# A fitted model's guesses for materials that may not exist (not first-principles results)

monoclinic Cs3La2YO6 (C2/m, monoclinic) by ML-r2SCAN and PBEsol+U -> strongest infrared line 190 cm-1
tetragonal PtH2P2O7 (P4/mbm, tetragonal) by ML-r2SCAN+U and HSE06 -> strongest infrared line 2685 cm-1